formula	space group	system	theory	result
Ti5ZnSn3	P6/mmm	-	ML-r²SCAN	enthalpy of formation -0.39 eV/atom
Ba2CaGd2Ce3O12	Amm2	-	ML-r²SCAN	shear elastic modulus 54 GPa
zinc silicon nitride	P3m1	-	ML-r²SCAN	optical dielectric constant calculated with r2SCAN 5.55
RbY3Pt8	R3m	Y_Pt–Pt_Y double antisite, charge: 0	ML-r²SCAN	energy cost of swapping two nearby atoms 2.54 eV